Surrogate-model predictions

Crystal; Case; Theory; Result
4H-SiC; diffusion of interstitial Ti, net charge 0; surrogate DFT-r2SCAN; migration barrier 2.66 eV
GaN; Gaᵢ–Fᵢ complex; ML-predicted DFT-HSE06; E_bind (E_F = E_v + E_g/2, positive means attraction) 2.25 eV
alpha-Al₂O₃; Br_O–Be_Al complex; estimated DFT-HSE06; E_bind (E_F = E_v + E_g/2, positive means attraction) 1.49 eV
monoclinic HfO₂; Sc_Hf–Li_Hf complex; surrogate DFT-HSE06; E_bind (Fermi level at the host's own trapped hole's level, positive means attraction) 0.61 eV